Machine-learning estimates, not calculations

crystal; space group; case; method; remark; (+/2+) thermodynamic transition level above the valence band edge [eV]
InGaZnO4; P2/m; Ag on Ga's site next to Ge on Zn's site, an ordered alloy; surrogate hybrid DFT (HSE06); shallow levels aren't counted; 0.25